Estimates for ideal, clean interfaces

| Compound | Functional | Remark | Work of separation [J/m²] |
|---|---|---|---|
| P21/m MoTe2(001) on P63/mmc Mg(0001) | surrogate r²SCAN+rVV10 | - | 0.68 |
| Fd-3m LaNi2(111) on Fm-3m BaF2(111) | surrogate r²SCAN+rVV10 | this method failed a lab check: work of separation | 0.7 |